Estimated by a model fitted to DFT

ML-predicted r2SCAN+rVV10 gives AgBr(110) on an AlAs(110) substrate an interface separation energy of 1.13 J/m².
ML-predicted r2SCAN+rVV10 gives IrSi(101) on a Ba2ZrO4(001) substrate (remark: this method failed a lab check: work of separation) an interface separation energy of 1.53 J/m².